Approximate values from a learned model for materials that may not exist (not calculations)

Task: estimate the ML-r2SCAN with HSE06's shift result for a-Sn₈Te₆₁Se₃₁ (remark: a learned potential made the glass; this method failed a lab check).
Answer: estimated Tauc bandgap E_g 0.57 eV

Task: estimate the ML-r2SCAN with HSE06's shift result for a-(ZrO₂)₀.₇₆₉(ZnO)₀.₁₄₄(TeO₂)₀.₀₆₂(Nb₂O₅)₀.₀₂₆ (remark: a learned potential made the glass; this method failed a lab check).
Answer: estimated Tauc bandgap E_g 4.52 eV

Task: estimate the ML-r2SCAN with HSE06's shift result for a-Al₀.₄₉Si₀.₂₆Hf₀.₂₅O₁.₀₆₈N₀.₄₅₈ (remark: a learned potential made the glass; this method failed a lab check).
Answer: estimated Tauc bandgap E_g 4.47 eV

Task: estimate the ML-r2SCAN with HSE06's shift result for a-(ZrO₂)₀.₅₄₇(Al₂O₃)₀.₂₄₂(SiO₂)₀.₂₁₁ (remark: a learned potential made the glass; this method failed a lab check).
Answer: estimated Tauc bandgap E_g 5.45 eV

Task: estimate the ML-r2SCAN with HSE06's shift result for amorphous Nb70Ge17Zr13 oxide (remark: a learned potential made the glass; this method failed a lab check).
Answer: estimated Tauc bandgap E_g 4.28 eV

Task: estimate the ML-r2SCAN with HSE06's shift result for amorphous Si60Ti40 oxide (remark: a learned potential made the glass; this method failed a lab check).
Answer: estimated Tauc bandgap E_g 4.67 eV

Task: estimate the ML-r2SCAN with HSE06's shift result for amorphous Ge43Sb16Te41 (remark: a learned potential made the glass; this method failed a lab check).
Answer: estimated Tauc bandgap E_g 0.35 eV

Q: What does ML-r2SCAN with HSE06's shift give for a-(TeO₂)₀.₆(SiO₂)₀.₂₆(ZrO₂)₀.₁₄ (remark: a learned potential made the glass; this method failed a lab check)?
A: The estimated Tauc bandgap E_g is 3.79 eV.

Task: estimate the ML-r2SCAN with HSE06's shift result for a-Al₀.₄₇Hf₀.₄₁Zr₀.₁₂O₀.₉₂N₀.₅₆₄ (remark: a learned potential made the glass; this method failed a lab check).
Answer: estimated Tauc bandgap E_g 3.74 eV

Task: estimate the ML-r2SCAN with HSE06's shift result for a-Zr₀.₃₆Si₀.₃₄Sn₀.₁₇Sc₀.₁₃O₀.₈₈₈N₀.₆₉₈ (remark: a learned potential made the glass; this method failed a lab check).
Answer: estimated Tauc bandgap E_g 3.36 eV

Task: estimate the ML-r2SCAN with HSE06's shift result for amorphous Nb37Te25Se38 (remark: a learned potential made the glass; this method failed a lab check).
Answer: estimated Tauc bandgap E_g 1.62 eV

Q: What does ML-r2SCAN with HSE06's shift give for a-(Ta₂O₅)₀.₃₈₉(TiO₂)₀.₄₀₃(ZrO₂)₀.₂₀₈ (remark: a learned potential made the glass; this method failed a lab check)?
A: The estimated Tauc bandgap E_g is 4.36 eV.

Q: What does ML-r2SCAN with HSE06's shift give for amorphous Hf59Ge36Y5 oxide (remark: a learned potential made the glass; this method failed a lab check)?
A: The estimated Tauc bandgap E_g is 5.21 eV.

Q: What does ML-r2SCAN with HSE06's shift give for a-(Al₂O₃)₀.₇₂₄(WO₃)₀.₂₇₆ (remark: a learned potential made the glass; this method failed a lab check)?
A: The estimated Tauc bandgap E_g is 4.36 eV.

Task: estimate the ML-r2SCAN with HSE06's shift result for amorphous S88Fe12 oxynitride with 42% N (remark: a learned potential made the glass; this method failed a lab check).
Answer: estimated Tauc bandgap E_g 3.34 eV

Task: estimate the ML-r2SCAN with HSE06's shift result for a-(SiO₂)₀.₆₇₁(B₂O₃)₀.₁₅₆(TiO₂)₀.₁₇₃ (remark: a learned potential made the glass; this method failed a lab check).
Answer: estimated Tauc bandgap E_g 5.06 eV